Surrogate-model predictions

Calculations on a Mn–K defect pair (Mn_Ge–K_i) in zinc-blende SiGe (space group F-43m) (ordered mixed crystal) with surrogate HSE06 (remark: shallow levels aren't counted) yield a transition level ε(+/0) measured from the VBM of 0.43 eV.